Zr2MoN2 (I4/mmm)
functional: ML-GGA-PBEsol
ρ(300 K): 14 μΩ·cm

amorphous Te<sub>0.77</sub>Si<sub>0.23</sub>
functional: ML-r²SCAN+D3
remark: a learned potential made the glass
formation energy E<sub>f</sub>: 0.0 eV/atom

amorphous Si<sub>0.81</sub>Al<sub>0.13</sub>Ca<sub>0.06</sub>O<sub>x</sub>
functional: ML-r²SCAN+rVV10
remark: a learned potential made the glass
density ρ: 2.3 g/cc

Cs<sub>4</sub>ZnCdBi<sub>4</sub>Te<sub>5</sub>Se<sub>5</sub> (C2/c), Zn-site Al (Al<sub>Zn</sub>), in the growth that favours it most
functional: ML-r²SCAN with HSE06 band edges
remark: further charges may be stable
defect formation energy at mid-gap: 0.0 eV

amorphous Ta<sub>0.5</sub>Al<sub>0.3</sub>La<sub>0.2</sub>O<sub>2</sub>
functional: an ML model of a learned potential
density ρ: 6.1 g/cc

PtInTe<sub>2</sub> (P4<sub>2</sub>/mbc)
functional: ML-r²SCAN+rVV10
K<sub>0</sub>: 53 GPa

Rb<sub>2</sub>VBr<sub>4</sub>Cl<sub>2</sub> (I4/mmm)
functional: ML-r²SCAN+U+rVV10
predicted band gap: 0.8 eV

SrPb<sub>3</sub>O (P4/nmm)
functional: ML-r²SCAN
ħω_p: 4.1 eV

P42/mnm TiO2(100) on I-42d CuAlSe2(103)
functional: ML-r²SCAN+rVV10
remark: this method failed a lab check
work of separation W<sub>sep</sub>: 0.9 J m-2

In<sub>0.5625</sub>Al<sub>0.1875</sub>Ga<sub>0.25</sub>As<sub>0.4375</sub>P<sub>0.5625</sub>/AlP heterojunction, coherently strained to (001)-oriented GaAs
functional: ML-HSE06 + SOC
remark: this method failed a lab check
valence band discontinuity ΔE<sub>v</sub> (positive if higher in In<sub>0.5625</sub>Al<sub>0.1875</sub>Ga<sub>0.25</sub>As<sub>0.4375</sub>P<sub>0.5625</sub>): 0.6 eV

C<sub>14</sub>H<sub>15</sub>ClN<sub>2</sub>O<sub>4</sub> (P-1)
functional: ML-HSE
predicted band gap: 3.5 eV

Ag2Sc2FeS5 (Cm)
functional: ML-r²SCAN
formation enthalpy: -1.2 eV/atom

Ac<sub>3</sub>Bi<sub>2</sub>Te (Immm), (1 1 4) slab
functional: ML-r²SCAN+rVV10
work function: 3.0 eV

InAlAs (In content 62.5%)/MgSTe (Te content 25%) heterojunction, coherently strained to (001)-oriented GaAs
functional: ML-HSE06 + SOC
remark: this method failed a lab check
valence band discontinuity ΔE<sub>v</sub> (positive if higher in In<sub>0.625</sub>Al<sub>0.375</sub>As): 1.2 eV

phosphorus (P) (Cmce), dilute limit of Si doping
functional: ML-r²SCAN+rVV10
solution energy referenced to the solute's elemental chemical potential: 0.7 eV

Mg<sub>3</sub>PoTe<sub>2</sub> (P3m1), temperature: 300
functional: ML-r²SCAN+rVV10
directionally averaged lattice thermal conductivity κ<sub>l</sub> at 300 K for a monoisotopic composition (Peierls–Boltzmann equation, r2SCAN): 8 W m⁻¹ K⁻¹